Surrogate-model predictions

Formula; Space group; System; Theory; Remark; Result
4H-silicon carbide; -; tellurium atom occupying a silicon lattice site paired with an indium atom occupying a silicon lattice site (Te_Si–In_Si); ML-DFT-HSE06; shallow levels aren't counted; (0/-1) acceptor level above the valence band 2.69 eV
wurtzite aluminum nitride; -; scandium atom occupying an aluminum lattice site paired with a manganese atom occupying an aluminum lattice site (Sc_Al–Mn_Al); surrogate DFT-HSE06; -; binding energy for neutral pair from neutral constituents (> 0 is attractive) 0.12 eV
diamond cubic Si; Fd-3m; H on Si's site next to Pt on Si's site; ML-estimated DFT-HSE06; -; binding energy for H_Si⁻¹ + Pt_Si⁻¹ -> (H_Si–Pt_Si)⁻² (> 0 is attractive) 1.56 eV
C; Fd-3m; Cl on C's site next to Ru on C's site; ML-estimated DFT-HSE06; -; binding energy for Cl_C⁰ + Ru_C⁻¹ -> (Cl_C–Ru_C)⁻¹ (> 0 is attractive) 5.07 eV